At the ML-r2SCAN shifted to the HSE06 gap level, TmV2SnAsAuS7 (space group P-1) (remark: 4f levels left out) shows an estimated onset above band gap of 0.140 eV. According to ML-r2SCAN shifted to the HSE06 gap, CaB2ZnO5 (space group Pc) has an estimated onset above band gap of 0.538 eV. At the ML-r2SCAN+rVV10 shifted to the HSE06 gap level, SnSeS (space group Ima2) shows an estimated onset above band gap of 0.372 eV. At the ML-r2SCAN shifted to the HSE06 gap level, Zr3NpIn4Ag4Se12 (space group Cmcm) shows an estimated onset above band gap of 0.227 eV. At the ML-r2SCAN shifted to the HSE06 gap + SOC level, Ba3(IO3)2Cl4 (space group C2/c) shows an estimated onset above band gap of 0.040 eV. According to ML-r2SCAN+U shifted to the HSE06 gap, Bi2Ge2O7 (space group C2/m) has an estimated onset above band gap of 0.717 eV. According to ML-r2SCAN+rVV10 shifted to the HSE06 gap, Mn(C4H4N2)2(TeCN)2 (space group C2/m) has an estimated onset above band gap of 0.147 eV. According to ML-r2SCAN+rVV10 shifted to the HSE06 gap, SrLa2Se4 (space group Pnma) has an estimated onset above band gap of 0.538 eV. At the ML-r2SCAN+rVV10 shifted to the HSE06 gap level, NbSnBr3 (space group R-3) shows an estimated onset above band gap of 0.151 eV. According to ML-r2SCAN+U shifted to the HSE06 gap, 6H-B Ba3NiSb2O9 has an estimated onset above band gap of 0.592 eV. At the ML-r2SCAN shifted to the HSE06 gap level, Na8Li21Ga3P16 (space group P-1) shows an estimated onset above band gap of 0.508 eV. According to ML-r2SCAN shifted to the HSE06 gap, LaNdReTcO7 (space group P-1) (remark: 4f levels left out) has an estimated onset above band gap of 0.125 eV.